Estimates, from a fitted model

Columns: ML-estimated mean atomic volume [Å³]; ML-estimated elastic modulus [GPa]; ML-estimated thermal conductivity [W/(cm K)]; ML-estimated Debye temperature θ_D [K]
SrTiV4Cu4O17 (P4212) 12.40, 110, 0.0173, 449
Al$_{0.1}$CrB$_{1.9}$ 8.00, 400, 0.280, 903
Ag2LiGaF6 (P-3m1) 12.17, 61, 0.0125, 301
Nd$_{2}$O$_{7}$Ta$_{2}$ 13.21, 200, 0.0269, 406
B$_{6}$Ba$_{2}$Cl$_{6}$GaH$_{6}$ 17.21, 23, 0.0110, 225
Sr2Y(BO3)2Cl 14.55, 100, 0.0235, 406
BaO$_{24}$Si$_{7}$Tm$_{6}$ 12.94, 160, 0.0273, 467
KNiH$_{9}$C$_{6}$N$_{6}$ 10.76, 26, 0.0250, 338
KBa$_{4}$Fe$_{0.75}$Bi$_{3}$O$_{0.25}$ 39.3, 33, 0.0059, 135
Ta2SbSe2 21.4, 90, 0.066, 208
RbH5Ga2As2O11 11.44, 74, 0.0199, 379
SnAs2C3I3O5 (Pc) 25.0, 16, 0.0147, 147
O$_{8}$SiSn$_{5}$ 17.10, 58, 0.0285, 282
chromium hexafluoride 13.44, 19, 0.0157, 226
Nd$_{2}$Zn$_{5}$In (Cmcm) 20.6, 100, 0.152, 280
CsCu$_{4}$S$_{2.7}$Se$_{0.3}$ 19.52, 47, 0.0057, 218
O$_{49}$V$_{8}$Yb$_{6}$ 15.61, 49, 0.0241, 283
EuAg$_{0.912}$Na$_{0.038}$TeF 22.3, 56, 0.0106, 187
PdW 14.99, 320, 0.432, 372
FGd$_{3}$O$_{10}$Si$_{3}$ 12.43, 150, 0.0226, 468
AgCl$_{3}$MoO$_{2}$ 20.1, 24, 0.0067, 173
CuGaS$_{0.16}$Se$_{1.84}$ 21.5, 80, 0.0320, 270
Tb11Al9Ni4 21.8, 100, 0.100, 282
AsCo$_{2}$O$_{5}$ 11.65, 120, 0.0453, 430
F$_{11}$H$_{2}$N$_{4}$P$_{3}$S 13.40, 14, 0.0136, 217
H2Pd2C7O6 13.82, 19, 0.0356, 223
AgSe$_{3}$SrY 25.3, 68, 0.0114, 227
Br$_{4}$Cs$_{2}$Ge$_{16}$H$_{24}$Rh 18.02, 26, 0.0163, 199
Al$_{3}$Cd$_{5}$FO$_{9}$ 12.11, 130, 0.0328, 394
Ca$_{2}$LuO$_{6}$Sr 14.15, 130, 0.0223, 403
Eu$_{4}$F$_{5}$N$_{4}$Na$_{2}$ 14.53, 100, 0.0396, 331
F$_{13}$H$_{4}$IK$_{3}$Rb 15.02, 21, 0.0062, 217